Surrogate-model predictions

{"compound": "4H-silicon carbide", "system": "Co–Mg defect pair (Co_{i}–Mg_{Si})", "method": "ML-estimated hybrid DFT (HSE06)", "remark": "shallow levels aren't counted", "ε(-/0) − Ev [eV]": 1.59}
{"compound": "monoclinic ZrO2", "space_group": "P21/c", "system": "Ga on O's site next to La on Zr's site", "method": "surrogate hybrid DFT (HSE06)", "remark": "shallow levels aren't counted", "ε(2+/4+) − Ev [eV]": 2.29}
{"compound": "sapphire (aluminum oxide)", "system": "Zn–Fe defect pair (Zn_{Al}–Fe_{Al})", "method": "surrogate hybrid DFT (HSE06)", "remark": "shallow levels aren't counted", "ε(0/+) − Ev [eV]": 0.95}
{"compound": "hexagonal lanthana", "system": "Zr–Cu defect pair (Zr_{La}–Cu_{La})", "method": "surrogate hybrid DFT (HSE06)", "remark": "shallow levels aren't counted", "ε(0/+) − Ev [eV]": 1.47}
{"compound": "silicon-I", "system": "C–vacancy defect pair (C_{i}–V_{Si})", "method": "ML-hybrid DFT (HSE06)", "remark": "shallow levels aren't counted", "ε(0/+) − Ev [eV]": 0.27}
{"compound": "wurtzite AlN", "space_group": "P63mc", "system": "Mn on Al's site next to Si on Al's site", "method": "ML-predicted hybrid DFT (HSE06)", "remark": "shallow levels aren't counted", "ε(+/2+) − Ev [eV]": 0.78}
{"compound": "polar orthorhombic hafnia", "space_group": "Pca21, no. 29", "system": "Hf–H defect pair (Hf_{i}–H_{i})", "method": "ML-estimated hybrid DFT (HSE06)", "remark": "shallow levels aren't counted", "ε(2-/-) − Ev [eV]": 5.29}
{"compound": "zinc blende GeSi", "system": "Sn–F defect pair (Sn_{Ge}–F_{Si}), ordered mixed crystal", "method": "surrogate hybrid DFT (HSE06)", "remark": "shallow levels aren't counted", "ε(-/0) − Ev [eV]": 0.72}
{"compound": "α-quartz silica", "space_group": "P3221, no. 154", "system": "K–Li defect pair (K_{i}–Li_{Si})", "method": "ML-estimated hybrid DFT (HSE06)", "remark": "shallow levels aren't counted", "ε(-/0) − Ev [eV]": 2.97}
{"compound": "hexagonal gallium nitride", "system": "Ti–Lu defect pair (Ti_{Ga}–Lu_{Ga})", "method": "ML-estimated hybrid DFT (HSE06)", "remark": "shallow levels aren't counted", "ε(0/+) − Ev [eV]": 2.86}
{"compound": "HfZrO4 (HZO)", "space_group": "Pc, no. 7", "system": "Mn–Ag defect pair (Mn_{Hf}–Ag_{Hf}), ordered mixed crystal", "method": "surrogate hybrid DFT (HSE06)", "remark": "shallow levels aren't counted", "ε(2-/-) − Ev [eV]": 1.56}
{"compound": "zinc blende gallium arsenide", "system": "Ni–Sc defect pair (Ni_{i}–Sc_{Ga})", "method": "ML-predicted hybrid DFT (HSE06)", "remark": "shallow levels aren't counted", "ε(0/+) − Ev [eV]": 0.21}
{"compound": "cubic Y2O3", "space_group": "Ia-3", "system": "Te on O's site next to a vacancy of Y", "method": "ML-predicted hybrid DFT (HSE06)", "remark": "shallow levels aren't counted", "ε(2+/3+) − Ev [eV]": 1.28}
{"compound": "bixbyite indium(III) oxide", "system": "S–C defect pair (S_{O}–C_{In})", "method": "surrogate hybrid DFT (HSE06)", "remark": "shallow levels aren't counted", "ε(3+/5+) − Ev [eV]": 0.89}
{"compound": "rutile SnO2", "space_group": "P42/mnm", "system": "C on O's site next to Hf on Sn's site", "method": "estimated hybrid DFT (HSE06)", "remark": "shallow levels aren't counted", "ε(4+/6+) − Ev [eV]": 1.24}
{"compound": "cubic diamond (carbon)", "system": "Co–Be defect pair (Co_{i}–Be_{C})", "method": "estimated hybrid DFT (HSE06)", "remark": "shallow levels aren't counted", "ε(0/+) − Ev [eV]": 0.73}
{"compound": "HfSiO4", "space_group": "I41/amd", "system": "O on Si's site next to interstitial K", "method": "estimated hybrid DFT (HSE06)", "remark": "shallow levels aren't counted", "ε(4-/3-) − Ev [eV]": 7.2}
{"compound": "InGaZnO4 (IGZO)", "space_group": "P2/m, no. 10", "system": "Te–O defect pair (Te_{O}–O_{In}), ordered mixed crystal", "method": "ML-hybrid DFT (HSE06)", "remark": "shallow levels aren't counted", "ε(3+/4+) − Ev [eV]": 0.16}